Properties predicted by machine learning for known or invented materials:

Calculations on interstitial Hf in rhombohedral Hf2MoO7 (R3m, No. 160) with ML-DFT-HSE06 (remark: further charges may be stable) yield a (+/0) charge transition level above the VBM of 3.78 eV.
With ML-DFT-r2SCAN, we obtain for the (La_Al + Al_La) defect complex in tetragonal La2Cu4ZnAl3 (P-4m2, No. 115) (charge: 0) an energy cost of swapping two nearby atoms of 2.23 eV.
With ML-DFT-r2SCAN, we obtain for Ba2CuH5 (Ama2) an ion-clamped dielectric constant of 4.79.
With ML-DFT-r2SCAN, we obtain for the (100) surface plane of cubic MoGa4 (Im-3m, No. 229) a work function of 4.10 eV.
With ML-DFT-r2SCAN, we obtain for Ca3Fe2Pb4O14 (C2) a shear modulus G of 41.8 GPa.
Calculations on Zr4TiO (P2/m) with ML-DFT-r2SCAN yield a predicted VBM–CBM gap of 0.00 eV.
Calculations on bilayer ZnPSe3 with ML-r²SCAN+rVV10 (remark: this method failed a lab check) yield a reversible work of separation per unit interface area of 0.260 J/m2.
Calculations on NdCuS2 (001) [P21/c]/InGaAs2 (100) [P-4m2] [zincblende (110)] with ML-r²SCAN+rVV10 with HSE06 band edges (remark: 4f levels left out) yield an E_v(film) - E_v(substrate) of -0.67 eV.
Calculations on the (110) surface plane of tetragonal K4MoO4 (P-421c, No. 114) (from the bulk band edges) with ML-DFT-HSE06 yield an ionization potential (IP) of 2.50 eV.
With ML-DFT-r2SCAN, we obtain for triclinic NaCd2O2 (P-1, No. 2) a shear modulus G of 23.6 GPa.
Calculations on cubic TiTa3 (Fm-3m, No. 225) with ML-DFT-r2SCAN yield a shear modulus G of 46.8 GPa.
Calculations on tetragonal Zn2Pd2As (P4/mbm, No. 127) with ML-DFT-r2SCAN yield a shear modulus G of 26.0 GPa.
Calculations on a-Ta0.78Zr0.22O2.39 with ML-r²SCAN with HSE06's shift (remark: a learned potential made the glass; this method failed a lab check) yield a predicted Tauc gap of 4.70 eV.
With ML-r²SCAN+rVV10, we obtain for monoclinic Rb2HoAcSe4 (P2/m, No. 10) a hole effective mass of 0.92 m_0.
With ML-DFT-r2SCAN, we obtain for a single yttrium impurity atom in body-centered cubic vanadium a solution energy referenced to the solute's elemental chemical potential of 2.64 eV.
With ML-DFT-r2SCAN, we obtain for the (011) surface plane of orthorhombic Ca2La2Te3Se2 (Amm2, No. 38) an ionization potential (IP) of 5.37 eV.